## amorphous Ge20S61Se19
ML-r2SCAN+rVV10 results
remark: a learned potential made the glass
formation energy: -0.12 eV atom⁻¹